Task: estimate the ML-r²SCAN with HSE06 band edges result for ScPt deposited on GaN(0001) (remark: this method failed a lab check).
Answer: electron barrier 1.0 eV

Task: estimate the ML-r²SCAN with HSE06 band edges result for Cr3Si deposited on AlGaAs2(110) (remark: this method failed a lab check).
Answer: electron barrier 0.7 eV

Task: estimate the ML-r²SCAN with HSE06 band edges result for CoSi deposited on ZnO(0001) (remark: this method failed a lab check).
Answer: electron barrier -0.7 eV

Q: What does ML-r²SCAN with HSE06 band edges give for TiRu on GaN(10-10) (remark: this method failed a lab check)?
A: The electron barrier is 0.6 eV.

Task: estimate the ML-r²SCAN with HSE06 band edges result for Y3Au2 on AlGaAs2(001) (remark: this method failed a lab check).
Answer: electron barrier 0.5 eV

Task: estimate the ML-r²SCAN with HSE06 band edges result for Gd3Si5 deposited on AlN(000-1) (remark: this method failed a lab check; 4f levels left out).
Answer: electron barrier 2.5 eV

Task: estimate the ML-r²SCAN with HSE06 band edges result for Zr3Cu4Si2 deposited on GaSb(110) (remark: this method failed a lab check).
Answer: electron barrier 0.3 eV

Task: estimate the ML-r²SCAN with HSE06 band edges result for TiNi2Ga deposited on GaN(10-10) (remark: this method failed a lab check).
Answer: electron barrier 0.7 eV

Q: What does ML-r²SCAN with HSE06 band edges give for TiC deposited on 4H-SiC(000-1) (remark: this method failed a lab check)?
A: The electron barrier is 0.4 eV.

Task: estimate the ML-r²SCAN with HSE06 band edges result for YTe deposited on CdTe(001) (remark: this method failed a lab check).
Answer: electron barrier 0.1 eV

Task: estimate the ML-r²SCAN with HSE06 band edges result for HfSi deposited on InAlP2(001) (remark: this method failed a lab check).
Answer: electron barrier 1.1 eV

Q: What does ML-r²SCAN with HSE06 band edges give for ScIr2 deposited on In2AsP(001) (remark: this method failed a lab check)?
A: The electron barrier is -0.2 eV.